Machine-learning estimates, not calculations

Calculations on cubic scandium monoselenide (100)/cubic YRh₂(100) with ML-r²SCAN+rVV10 yield a work of separation of 2.16 J/m^2.

With ML-r²SCAN+rVV10, we obtain for tetragonal nickel fluoride (100)/rhombohedral lithium niobate (112̄0) a work of separation of 1.99 J/m^2.

Calculations on orthorhombic Ti₂Se(110)/trigonal neodymium oxide (0001) with ML-r²SCAN+rVV10 (remark: this method failed a lab check: work of separation) yield a work of separation of 1.85 J/m^2.

With ML-r²SCAN+rVV10, we obtain for tetragonal copper gallium diselenide (110)/monoclinic PbTi₃O₇(100) a work of separation of 0.66 J/m^2.

Calculations on rhombohedral SrNiF₆(112̄0)/cubic beryllium sulfide (111)B with ML-r²SCAN+rVV10 yield a work of separation of 1.42 J/m^2.

With ML-r²SCAN+rVV10, we obtain for tetragonal Nb₃B₂(111)/trigonal Ag₂BaS₂(101̄1) (remark: this method failed a lab check: work of separation) a work of separation of 1.97 J/m^2.

Calculations on Pnma Cr3C2(100) on P4mm BaTiO3(100) with ML-r²SCAN+rVV10 (remark: this method failed a lab check: work of separation) yield a work of separation of 3.05 J/m^2.

With ML-r²SCAN+rVV10, we obtain for lead(001) deposited on Ru-terminated caesium chloride-type ruthenium monosilicide (111) (remark: this method has passed no lab check, and failed one on pairs that react) a work of separation of 2.01 J/m^2.

Calculations on tetragonal molybdenum dioxide (001)/trigonal Ti₆O(101̄0) with ML-r²SCAN+rVV10 yield a work of separation of 4.93 J/m^2.

With ML-r²SCAN+rVV10, we obtain for P63/mmc Tb(10-10) on I41/a SrMoO4(001) (remark: this method failed a lab check: work of separation) a work of separation of 2.06 J/m^2.

Calculations on tetragonal cadmium germanium arsenide (100)/orthorhombic zinc chloride (100) with ML-r²SCAN+rVV10 yield a work of separation of 0.54 J/m^2.

Calculations on Pm-3m TiRu(100) on Cmcm ZrGe2(010) with ML-r²SCAN+rVV10 yield a work of separation of 4.31 J/m^2.